Output of a DFT surrogate for possibly hypothetical materials (not simulated directly):

ML-r²SCAN shifted to the HSE06 gap gives Tb4O4S3 [Amm2] a birefringence at long wavelengths of 0.44.
ML-r²SCAN shifted to the HSE06 gap gives Sc2MgPtO6 [P21/c] a birefringence at long wavelengths of 0.069.
ML-r²SCAN+rVV10 shifted to the HSE06 gap gives Be₄BPS₄ [R3m, rhombohedral] a birefringence at long wavelengths of 0.0178.
ML-r²SCAN shifted to the HSE06 gap gives AgCuAl(PO₄)₂ [P2₁/c, monoclinic] a birefringence at long wavelengths of 0.055.
ML-r²SCAN shifted to the HSE06 gap + spin-orbit coupling gives Cd₁₆As₇At₈N [P1, triclinic] a birefringence at long wavelengths of 0.085.
ML-r²SCAN+rVV10 shifted to the HSE06 gap gives Na₂TlInCl₆ [R3, rhombohedral] a birefringence at long wavelengths of 0.0075.
ML-r²SCAN+rVV10 shifted to the HSE06 gap gives Cd₅P₂I₄ [Pm, monoclinic] a birefringence at long wavelengths of 0.035.
ML-r²SCAN+rVV10 shifted to the HSE06 gap predicts that CaLu2Se2S2 [Cccm] has a birefringence at long wavelengths of 0.086.
ML-r²SCAN shifted to the HSE06 gap + spin-orbit coupling predicts that BaHoS3 [P212121] has a birefringence at long wavelengths of 0.199.
ML-r²SCAN shifted to the HSE06 gap predicts that Mg2PtN2 [I4/mmm] has a birefringence at long wavelengths of 1.47.
ML-r²SCAN+rVV10 shifted to the HSE06 gap gives B6H16I2N2 [P21/c] a birefringence at long wavelengths of 0.089.
ML-r²SCAN+U+rVV10 shifted to the HSE06 gap predicts that MnTl2Fe2AgCl10 [P21/m] has a birefringence at long wavelengths of 0.048.